non-crystalline In20Lu12Se68 by ML-DFT-r2SCAN (remark: a learned potential made the glass) -> static dielectric constant 16.8
junction between β-AlInxGa1−xO3 (x = 0.5) and β-(AlxGa1−x)2O3 (x = 0.75) (substrate: β-Al0.75In0.5Ga0.75O3(001)) by an ML model of a dielectric-dependent hybrid+SOC (remark: this method failed a lab check) -> hole barrier from the first layer into the second 0.26 eV
Ba3In2Te2S4 in Imm2, (110) facet, from the bulk band edges by ML-DFT-HSE06 -> ionization energy 5.47 eV
Cs6ZnCdN2O10 in P-1, (010) facet by an ML model of the study of adsorption in HSE06 (starting from r2SCAN's structures) -> adsorption energy of H by HSE06 -0.57 eV
ZnZrTeO6 in P312 by ML-HSEsol -> estimated band gap 4.18 eV
Sb2S5 (antimonic sulfide) in P321, (11-20) facet by ML-r2SCAN+D4 -> surface energy 0.18 J/m²
Ba3GaAs3 in Pnma, Mg on the Ga site by ML-DFT-HSE06 (remark: further charges may be stable) -> transition level above valence band (0/-1) 0.05 eV
rhodium(111) in contact with lanthanum oxide (0001) by ML-r2SCAN+rVV10 (remark: this method failed a lab check) -> work of separation 1.36 J/m²
FePO4 (ferric orthophosphate) in C2/c, (001) facet, from the bulk band edges by ML-DFT-HSE06 -> ionization energy 9.24 eV
amorphous Ni60Nb28La12 oxide by ML-r2SCAN+rVV10 (remark: a learned potential made the glass) -> formation energy -2.42 eV/atom
monolayer GaS on Ti(0001) by ML-r2SCAN+rVV10 -> unrelaxed work of separation 5.99 J/m²
Si2W3 in P4/mmm by ML-DFT-r2SCAN -> shear modulus 147 GPa